Machine-learning estimates, not calculations

2H-WSe2 (P63/mmc), B on W's site next to Sn on W's site
functional: surrogate HSE
pair binding energy (energy released on pairing) for neutral defects: 0.45 eV

polar orthorhombic HfO2, migration of the lutetium interstitial, q=+3
functional: ML-r²SCAN
migration barrier: 2.49 eV